{"formula": "cubic CdTe (cadmium(II) telluride)", "sg": "F-43m", "xc": "ML-r2SCAN", "ε(0)": 10.6}
{"formula": "orthorhombic I4NaTl", "sg": "Pnna", "xc": "ML-r2SCAN and r2SCAN+rVV10", "ε(0)": 8.3}
{"formula": "trigonal B6In5O18Os", "sg": "P-3", "xc": "ML-r2SCAN", "ε(0)": 9.8}
{"formula": "rhombohedral F18Ga3ScTl2", "sg": "R-3", "xc": "ML-r2SCAN+U and HSE06", "ε(0)": 7.5}
{"formula": "trigonal ordered Cd0.2Zn0.8Se", "sg": "P3m1", "xc": "ML-r2SCAN", "ε(0)": 9.5}
{"formula": "trirutile cobalt(II) antimonate", "xc": "ML-r2SCAN+U and HSE06", "ε(0)": 10.2}
{"formula": "La5Nb2O12", "sg": "C2/m", "xc": "ML-r2SCAN and HSE06", "ε(0)": 20.7}
{"formula": "trigonal ordered Sr0.5Ca0.5Ta2O6", "sg": "P-31m", "xc": "ML-r2SCAN", "ε(0)": 15.5}
{"formula": "monoclinic Ac2Bi4Rb8S19Sb4", "sg": "Cc", "xc": "ML-r2SCAN", "ε(0)": 17.7}
{"formula": "monoclinic MnNa2Rh2S6", "sg": "C2/m", "xc": "ML-r2SCAN and PBEsol+U", "ε(0)": 16.8}
{"formula": "tetragonal ordered K1.5Li0.5CeSe1.2S1.8", "sg": "P4mm", "xc": "ML-r2SCAN+rVV10 and PBEsol+U", "ε(0)": 15.4}
{"formula": "triclinic Al16Ba7CdO32", "sg": "P1", "xc": "ML-r2SCAN", "ε(0)": 10.2}
{"formula": "monoclinic LaMg5S11Sb9Se9", "sg": "Cm", "xc": "ML-r2SCANh", "ε(0)": 38.0}
{"formula": "Lu3TaO7", "sg": "C2221", "xc": "ML-r2SCAN", "ε(0)": 24.1}
{"formula": "monoclinic BiPRa2Zn", "sg": "P21/m", "xc": "ML-r2SCAN and r2SCAN+rVV10", "ε(0)": 18.8}
{"formula": "RuPSe", "sg": "P21/c", "xc": "ML-r2SCAN", "ε(0)": 27.3}
{"formula": "orthorhombic InLa4O4ScTe3", "sg": "C2221", "xc": "ML-r2SCAN, with HSE06's ε∞", "ε(0)": 25.4}
{"formula": "GdSbO4", "sg": "I41/a", "xc": "ML-r2SCAN, with HSE06's ε∞", "ε(0)": 14.7}
{"formula": "CdZnBe2O4", "sg": "Imm2", "xc": "ML-r2SCANh", "ε(0)": 9.2}
{"formula": "trigonal GeO3Sr2", "sg": "P-3", "xc": "ML-r2SCAN", "ε(0)": 11.1}
{"formula": "tetragonal LiMn2O8Ti2V", "sg": "P43212", "xc": "ML-r2SCAN+U", "ε(0)": 19.3}
{"formula": "tetragonal Al2Te3 (dialuminum tritelluride)", "sg": "I41md", "xc": "ML-r2SCAN and r2SCAN+rVV10", "ε(0)": 7.8}
{"formula": "monoclinic Mg2O7Te2", "sg": "Cm", "xc": "ML-r2SCAN", "ε(0)": 11.6}
{"formula": "orthorhombic Li2MgSiO4 (lithium magnesium orthosilicate)", "sg": "Pna21", "xc": "ML-r2SCAN+U and HSE06", "ε(0)": 5.70}
{"formula": "monoclinic ClS8Si2Tb3", "sg": "C2/c", "xc": "ML-r2SCAN", "ε(0)": 14.8}
{"formula": "Sr2MgWO6", "sg": "Fm-3m", "xc": "ML-r2SCAN", "ε(0)": 24.5}
{"formula": "tetragonal Ag2CrS2Se2", "sg": "I-42m", "xc": "ML-r2SCAN and r2SCAN+rVV10", "ε(0)": 9.9}
{"formula": "YHSe", "sg": "P63/mmc", "xc": "ML-r2SCAN and r2SCAN+rVV10", "ε(0)": 14.4}
{"formula": "Ag2SbPS4", "sg": "Cm", "xc": "ML-r2SCAN", "ε(0)": 16.3}
{"formula": "monoclinic O2Y", "sg": "C2/c", "xc": "ML-r2SCANh", "ε(0)": 11.3}
{"formula": "orthorhombic CaO9SSbTa", "sg": "P212121", "xc": "ML-r2SCAN", "ε(0)": 13.8}
{"formula": "rhombohedral Cs4O10PbSiTh2", "sg": "R-3", "xc": "ML-r2SCAN", "ε(0)": 16.5}